{"formula": "amorphous silicon-antimony-tellurium-selenium (11 at.% Si, 9 at.% Sb, 35 at.% Te and 45 at.% Se)", "xc": "ML-r2SCAN+D3", "remark": "a learned potential made the glass", "estimated gap without tail states [eV]": 1.24}